Estimates, from a fitted model

For each compound: ML-estimated volume per atom [Å^3]; ML-estimated Debye temperature [K]; ML-estimated formation enthalpy [eV/atom]; ML-estimated Youngs modulus [GPa]; ML-estimated compression modulus [gigapascals]
Mg3H14Se3N2O16, 9.9 392 -1.3 49.2 34.2
Dy2Hf2Te7O28, 13.1 396 -1.9 152 109
H3BrN3O2, 12.3 220 -0.11 15.8 10.9
Nb2SrK2O7, 14.5 446 -2.9 135 94
Be13Y, 9.5 1009 -0.18 270 115
cubic La0.85Cs0.15Sb (Fm-3m, no. 225), 36 194 -1.2 63 48.0
Nd7Se6Cl9, 25 249 -2.5 75 62
Na0.25K1.75CoNiC6N6, 15.9 345 -0.11 51 40.3